A fitted model's guesses for real and hypothetical materials (not calculations)

[ML-hybrid DFT (HSE06)] monoclinic Zn2Sn2AsP3 [C2, monoclinic], vacant As site (remark: further charges may be stable): transition level below conduction band (0/-1) = 0.55 eV
[ML-r²SCAN+rVV10 with HSE06 band edges] GaO2 [P1], As on O's site (remark: further charges may be stable): transition level below conduction band (0/-1) = 1.29 eV
[ML-hybrid DFT (HSE06)] rhombohedral Pb6Zn3As4S12 [R3, rhombohedral], Cl substitutional on S (remark: further charges may be stable): transition level below conduction band (0/-1) = 0.71 eV
[ML-r²SCAN with HSE06 band edges] K6Rb2NaAg9Bi6 [P-1], Fe on K's site (remark: further charges may be stable): transition level below conduction band (0/-1) = 0.01 eV
[ML-hybrid DFT (HSE06)] orthorhombic ZnAlPS [Pna21, orthorhombic], Si substitutional on S (remark: further charges may be stable): transition level below conduction band (0/-1) = 2.00 eV
[ML-hybrid DFT (HSE06)] rhombohedral silver gallium oxide [R-3m, rhombohedral], Ga-on-Ag antisite (remark: further charges may be stable): transition level below conduction band (0/-1) = 0.01 eV
[ML-hybrid DFT (HSE06)] orthorhombic ZnAlTe2 [Pmc21, orthorhombic], Te-on-Al antisite (remark: further charges may be stable): transition level below conduction band (0/-1) = 1.31 eV
[ML-r²SCAN with HSE06 band edges] tetragonal MgP2 [P43212, tetragonal], S substitutional on P (remark: further charges may be stable): transition level below conduction band (0/-1) = 0.59 eV
[ML-r²SCAN with HSE06 band edges] triclinic MnAl2SeS3 [P1, triclinic], Co substitutional on Al (remark: further charges may be stable): transition level below conduction band (0/-1) = 2.52 eV
[ML-DD-RSH-CAM] orthorhombic Mg2GeS4 [Pnma, orthorhombic], Ga substitutional on Ge (remark: further charges may be stable): transition level below conduction band (0/-1) = 3.02 eV
[ML-r²SCAN+rVV10 with HSE06 band edges] HfGeTe4 [Cmc21], Ge vacancy (remark: further charges may be stable): transition level below conduction band (0/-1) = 0.33 eV
[ML-r²SCAN with HSE06 band edges] Ag3Sn2Si3P6 [I-43m], P vacancy (remark: further charges may be stable): transition level below conduction band (0/-1) = 0.44 eV
[ML-r²SCAN with HSE06 band edges] tetragonal AGGS [I-4, tetragonal], B substitutional on Ge (remark: further charges may be stable): transition level below conduction band (0/-1) = 2.49 eV
[ML-DD-RSH-CAM] cubic Cs2LiErCl6 [Fm-3m, cubic], vacant Cl site (remark: further charges may be stable; 4f levels left out): transition level below conduction band (0/-1) = 1.37 eV
[ML-r²SCAN with HSE06 band edges] trigonal BaInBi [P3m1, trigonal], K substitutional on Ba (remark: further charges may be stable): transition level below conduction band (0/-1) = 0.47 eV
[ML-r²SCAN with HSE06 band edges] trigonal RaTa2O6 [P-31m, trigonal], vacant O site (remark: further charges may be stable): transition level below conduction band (0/-1) = 0.54 eV